Estimates, from a fitted model

Columns: ML-estimated a-axis lattice constant [ångströms]; ML-estimated bulk modulus K [GPa]; ML-estimated fusion temperature [kelvins]; ML-estimated Debye temperature θ_D [kelvins]; ML-estimated enthalpy of formation [eV/atom]
antiperovskite ZnCu3N: 3.87 128 1135 300 0.06
P4/ncc Ag4PbSe3: 9.2 47.5 1001 150 -0.22
P6/mmm GdMnNi4: 5.63 136 1556 340 -0.30
R-3m Cs4Bi11O30: 7.1 64 1248 220 -1.06
P-3m1 Ca2SrNiNb2O9: 5.34 146 2097 510 -2.97
P63/m Ca3BH3O6: 8.5 58 1300 450 -2.52
F-43m ZnZrPdIr: 6.6 188 1781 280 -0.73
P3 Eu3BMoO9: 8.9 117 1655 380 -3.00